Estimates for ideal, clean interfaces

| formula | functional | remark | ideal work of separation [J m⁻²] |
|---|---|---|---|
| tetragonal BiOF (001) covered by cubic TiN (100) | ML-r2SCAN+rVV10 | this method failed a lab check: work of separation | 0.9 |
| sillenite-type Bi12SiO20 (110) covered by cubic FeCo (110) | ML-r2SCAN+rVV10 | this method failed a lab check: work of separation | 1.6 |
| Zr (0001)/Ta2C (01−12) (anti-CdI2 structure) stack | ML-r2SCAN+rVV10 | this method has passed no lab check, and failed one on pairs that react | 4 |
| orthorhombic PbBr2 (001) covered by rhombohedral Al2O3 (0001) | ML-r2SCAN+rVV10 | - | 0.9 |
| Fm-3m Pt(100) on Fd-3m LaRu2(111) | ML-r2SCAN+rVV10 | - | 4 |
| hexagonal K3Bi (10-10) covered by trigonal MgCl2 (0001) | ML-r2SCAN+rVV10 | - | 0.2 |
| hexagonal ZnO (0001)B covered by cubic K2PdCl6 (111) | ML-r2SCAN+rVV10 | - | 1.2 |
| monoclinic Y2Si2O7 (110) covered by cubic Nb3Ge (100) | ML-r2SCAN+rVV10 | this method failed a lab check: work of separation | 1.3 |
| cubic LaPd3 (110) covered by face-centered cubic Rh (100) | ML-r2SCAN+rVV10 | - | 3.7 |
| rhombohedral NaInSe2 (10-14) covered by tetragonal SrS2 (112) | ML-r2SCAN+rVV10 | - | 0.6 |
| cubic C (110) covered by hexagonal MoP (10-10) | ML-r2SCAN+rVV10 | this method failed a lab check: work of separation | 3 |
| orthorhombic TlAgTe (001) covered by trigonal TiTe2 (0001) | ML-r2SCAN+rVV10 | this method failed a lab check: work of separation | 0.3 |